Neural-network predictions for materials that may not exist (not simulated directly).

At the ML-r2SCAN level, Fe2CoNi (P4/mmm) shows an estimated VBM–CBM gap of 0.00 eV. According to ML-r2SCAN+D4, AgBi3 (P-1) has an estimated VBM–CBM gap of 0.00 eV.